trinickel silicide (110) deposited on strontium titanate (100) was studied in ML-r2SCAN+rVV10 (remark: this method failed a lab check), where its work of separation W_sep equals 2.29 J m-2.

Within ML-r2SCAN+rVV10, LiTa3O8(010) deposited on germanium(111) (remark: this method failed a lab check) is found to have a work of separation W_sep of 0.91 J m-2.

Fm-3m Cu(100) on Pnma ZrPtGe(101) was studied in ML-r2SCAN+rVV10 (remark: this method failed a lab check), where its work of separation W_sep equals 3.09 J m-2.

Within ML-r2SCAN+rVV10, strontium tungstate (001) deposited on magnesium metagermanate (11-1) (remark: this method failed a lab check) is found to have a work of separation W_sep of 1.09 J m-2.

Within ML-r2SCAN+rVV10, Fm-3m LiI(100) on Fd-3m YNi2(110) (remark: this method failed a lab check) is found to have a work of separation W_sep of 1.13 J m-2.

Within ML-r2SCAN+rVV10, Ia-3 La2O3(110) on I4/mmm Rb2HgO2(001) (remark: this method failed a lab check) is found to have a work of separation W_sep of 0.61 J m-2.

Ti2AlC(0001) deposited on La2Pd2O5(110) was studied in ML-r2SCAN+rVV10 (remark: this method failed a lab check), where its work of separation W_sep equals 4.49 J m-2.

Fm-3m Pt(110) on P63/mmc Nb2GaC(0001) was studied in ML-r2SCAN+rVV10 (remark: this method failed a lab check), where its work of separation W_sep equals 5.92 J m-2.

Within ML-r2SCAN+rVV10, YGe3(001) deposited on niobium disilicide (10-10) (remark: this method failed a lab check) is found to have a work of separation W_sep of 2.50 J m-2.

CaTi2O4(001) deposited on barium fluoride (110) was studied in ML-r2SCAN+rVV10 (remark: this method failed a lab check), where its work of separation W_sep equals 0.96 J m-2.

Within ML-r2SCAN+rVV10, rhombohedral lanthanum aluminate (0001) deposited on aluminum phosphide (110) (remark: this method failed a lab check) is found to have a work of separation W_sep of 1.73 J m-2.

Within ML-r2SCAN+rVV10, Fm-3m K2PtCl6(100) on C2/c BiVO4(010) (remark: this method failed a lab check) is found to have a work of separation W_sep of 0.28 J m-2.

Within ML-r2SCAN+rVV10, Fm-3m Pt(100) on Pnma CaH2(001) (remark: this method failed a lab check) is found to have a work of separation W_sep of 2.77 J m-2.

Within ML-r2SCAN+rVV10, YCuO2(10-10) deposited on Cr3C(010) (remark: this method failed a lab check) is found to have a work of separation W_sep of 2.85 J m-2.

gadolinium scandate (001) deposited on yttrium platinum antimonide (110) was studied in ML-r2SCAN+rVV10 (remark: this method failed a lab check), where its work of separation W_sep equals 1.60 J m-2.

Within ML-r2SCAN+rVV10, Pt6Si5(001) deposited on AlGa3N4(010) [wurtzite (11-20)] (remark: this method failed a lab check) is found to have a work of separation W_sep of 2.47 J m-2.